compound  space group  functional  remark  result
trigonal intermetallic La7Rh5  P-3m1, #164  ML-DFT (r2SCAN)  -  E_form -0.68 eV per atom
monoclinic iron cobalt selenide (Fe2CoSe4)  C2/m, #12  ML-r²SCAN+rVV10  -  intraband plasma frequency 1.81 eV
triclinic As2S11(3-11) surface  P1, #1  ML-r²SCAN+D4  -  ionization potential 6.01 eV
GaSb/MgS0.0625Se0.4375Te0.5 interface, strained to GaSb (001)  -  ML-HSE06 with spin–orbit coupling  this method failed a lab check  band offset VBM(GaSb) − VBM(MgS0.0625Se0.4375Te0.5) 1.73 eV
Zn6B14ClO26F  P-1  ML-DFT (r2SCAN)  -  electron effective mass m* 0.66 m_0
ErHg2Bi  Fm-3m  ML-DFT (r2SCAN)  -  Drude plasma frequency calculated with r2SCAN 5.51 eV
Co2UVO6  R-3m  ML-r²SCAN+U  -  electron effective mass m* 6.7 m_0
amorphous SiO2/HfO2 with an oxide layer of 75% C and 25% Mg  -  ML-DFT (r2SCAN)  a learned potential made the glass; this method failed a lab check; the HfO2 is largely crystalline  ΔVth -0.544 V